Machine-learning estimates for known or invented materials (not calculations)

| formula | symmetry | functional | long-wavelength refractive index |
|---|---|---|---|
| Ba₁₃Mn₈O₃₀ | P1̄, No. 2 | ML-r²SCAN+U shifted to the HSE06 gap | 2.2 |
| K3NaBa2F8 | C2 | ML-r²SCAN shifted to the HSE06 gap | 1.43 |
| TlIn₂Cl₆ | C2, No. 5 | ML-r²SCAN+U+rVV10 shifted to the HSE06 gap | 1.9 |
| Cd₄Te₃S | C2/m, No. 12 | ML-r²SCAN+rVV10 shifted to the HSE06 gap | 2.7 |
| Ca₂PuZrO₆ | P1̄, No. 2 | ML-r²SCAN shifted to the HSE06 gap | 2.0 |
| MnSr₂Sb₂(PO₄)₆ | C2/c, No. 15 | ML-r²SCAN+U shifted to the HSE06 gap | 1.7 |
| Zn2Ti3O8 | Cmc21 | ML-r²SCAN shifted to the HSE06 gap | 2.2 |
| potassium zinc phosphate (KZnPO₄) | P2₁, No. 4 | ML-r²SCAN shifted to the HSE06 gap | 1.56 |
| Ca₃Li₂Br₈ | C2/m, No. 12 | ML-r²SCAN+rVV10 shifted to the HSE06 gap | 1.7 |
| HfSr₂O₆ | Cm, No. 8 | ML-r²SCAN+U shifted to the HSE06 gap | 1.8 |
| Sn2WSO10 | Pnma | ML-r²SCAN shifted to the HSE06 gap | 1.8 |
| Ag₄TeSe₃ | R3m, No. 160 | ML-r²SCAN shifted to the HSE06 gap+SOC | 3.6 |
| Ca4TeSe3 | P-43m | ML-r²SCAN+rVV10 shifted to the HSE06 gap | 2.0 |
| K6Ba2ZnSi5O16 | Pm | ML-r²SCAN shifted to the HSE06 gap | 1.6 |
| Rb₄LiIO₆ | C2/m, No. 12 | ML-r²SCAN shifted to the HSE06 gap | 1.7 |
| Na₃Ca₂USe₆ | P1̄, No. 2 | ML-r²SCAN shifted to the HSE06 gap | 2.3 |
| Ba₂LaTaO₆ | C2/m, No. 12 | ML-r²SCAN shifted to the HSE06 gap | 2.0 |
| Co₂MnPb₃(AsO₄)₆ | P1, No. 1 | ML-r²SCAN+U shifted to the HSE06 gap | 2.0 |
| Cs₂CaP₄O₁₂ | I4̄, No. 82 | ML-r²SCAN shifted to the HSE06 gap | 1.57 |
| PbLu₂S₄ | Pnma, No. 62 | ML-r²SCAN shifted to the HSE06 gap | 2.7 |
| Mg₂Zn₂SeO₃ | Pm, No. 6 | ML-r²SCAN+rVV10 shifted to the HSE06 gap | 2.0 |
| yttrium oxybromide (YOBr) | P4/nmm, No. 129 | ML-r²SCAN shifted to the HSE06 gap | 2.0 |
| Pb₈NiSi₆O₂₁ | R3̄c, No. 167 | ML-r²SCAN+U shifted to the HSE06 gap | 2.0 |
| CsYS₂ | R3̄m, No. 166 | ML-r²SCAN+rVV10 shifted to the HSE06 gap | 2.2 |
| RbCoSnSe₄ | Pm, No. 6 | ML-r²SCAN+rVV10 shifted to the HSE06 gap | 2.8 |
| C6H14Cl5MoN2O2 | P-1 | ML-r²SCAN+rVV10 shifted to the HSE06 gap | 1.8 |
| TaZn2AsS7 | P21 | ML-r²SCAN shifted to the HSE06 gap | 2.6 |
| C₂₀H₁₂Cd₃N₂O₁₂ | P1̄, No. 2 | ML-r²SCAN+rVV10 shifted to the HSE06 gap | 1.8 |
| K₅FeF₈ | I4̄, No. 82 | ML-r²SCAN+U shifted to the HSE06 gap | 1.41 |
| VGa2N3 | Pm | ML-r²SCAN shifted to the HSE06 gap | 2.7 |
| Sc₂O₂IBr | Pmm2, No. 25 | ML-r²SCAN+rVV10 shifted to the HSE06 gap | 2.0 |
| AgGaIBr3 | P1 | ML-r²SCAN+rVV10 shifted to the HSE06 gap | 1.9 |